Estimates, from a fitted model

ML-estimated band gap [electron-volts]
Cr13HO23Zn3: 2.9
RbF0.4P0.6Se6: 2.0
CsMgBi: 0.18
Co(SnN)3: 0.8
TbBr0.94Cl0.06O (space group P4/nmm): 5.3
Al0.85Ga0.15As0.43Sb0.57: 1.5
Fe2BV3O12: 2.2
Cs3Ta0.4Nb1.6AsSe11: 1.4